Estimates for ideal, clean interfaces

surrogate r²SCAN+rVV10 predicts that a film of cubic CdS(110) on chalcopyrite MgGeAs2(001) has a work of separation W_sep of 1 J/m^2.

surrogate r²SCAN+rVV10 gives a film of fcc Au(111) on cubic Nb3Al2C(100) a work of separation W_sep of 3.3 J/m^2.

surrogate r²SCAN+rVV10 predicts that a film of C15 HfMo2(110) on monoclinic Y2MoO6(010) (remark: this method failed a lab check: work of separation) has a work of separation W_sep of 3.1 J/m^2.

surrogate r²SCAN+rVV10 predicts that P63mc Ru7B3(11-20) on P63/mmc Mo2GaC(10-10) has a work of separation W_sep of 3.9 J/m^2.

surrogate r²SCAN+rVV10 predicts that a film of tetragonal BaHI(001) on orthorhombic Si2CN4(100) has a work of separation W_sep of 0.3 J/m^2.

surrogate r²SCAN+rVV10 predicts that a film of fcc Ag(110) on hexagonal YCuO2(11-22) (remark: this method failed a lab check: work of separation) has a work of separation W_sep of 1 J/m^2.

surrogate r²SCAN+rVV10 predicts that Tl(0001) on NbC(110) (rock salt structure) (remark: this method has passed no lab check, and failed one on pairs that react) has a work of separation W_sep of 1.8 J/m^2.

surrogate r²SCAN+rVV10 predicts that a film of cubic ScSe(100) on cubic ZrIr3(100) has a work of separation W_sep of 3.3 J/m^2.